crystal; method; remark; result
In0.125Al0.6875Ga0.1875Sb/GaSb heterostructure (substrate: In0.625Al0.375Sb(001)); ML-HSE06 + spin-orbit coupling; this method failed a lab check; conduction band offset of GaSb with respect to In0.125Al0.6875Ga0.1875Sb -0.63 eV
In0.5Al0.125Ga0.375As/In0.125Al0.875As0.625Sb0.375 heterostructure (substrate: GaAs(110)); ML-HSE06 + spin-orbit coupling; this method failed a lab check; conduction band offset of In0.125Al0.875As0.625Sb0.375 with respect to In0.5Al0.125Ga0.375As 0.15 eV
InAs/Ga0.25Al0.75P heterostructure (substrate: GaAs(001)); ML-HSE06 + spin-orbit coupling; this method failed a lab check; conduction band offset of Al0.75Ga0.25P with respect to InAs 0.47 eV
Zn0.9375Mg0.0625S0.0625Se0.9375/AlAs heterostructure (substrate: GaP0.9375Sb0.0625(001)); ML-HSE06 + spin-orbit coupling; this method failed a lab check; conduction band offset of AlAs with respect to Zn0.9375Mg0.0625S0.0625Se0.9375 -0.17 eV
In0.125Ga0.875Sb/In0.5625Ga0.4375As0.375Sb0.625 on GaSb(001); ML-HSE06 + spin-orbit coupling; this method failed a lab check; conduction band offset of In0.5625Ga0.4375As0.375Sb0.625 with respect to In0.125Ga0.875Sb -0.39 eV
Al0.6875In0.3125As/Ga0.9375Al0.0625As heterostructure (substrate: InP(110)); ML-HSE06 + spin-orbit coupling; this method failed a lab check; conduction band offset of Al0.0625Ga0.9375As with respect to In0.3125Al0.6875As -0.63 eV
InP0.75As0.25/Al0.75In0.25Sb heterostructure (substrate: InP(001)); ML-HSE06 + spin-orbit coupling; this method failed a lab check; conduction band offset of In0.25Al0.75Sb with respect to InAs0.25P0.75 0.66 eV
Ga0.1875Al0.8125Sb/In0.8125Al0.1875As0.875Sb0.125 heterostructure (substrate: GaSb(110)); ML-HSE06 + spin-orbit coupling; this method failed a lab check; conduction band offset of In0.8125Al0.1875As0.875Sb0.125 with respect to Al0.8125Ga0.1875Sb -1.19 eV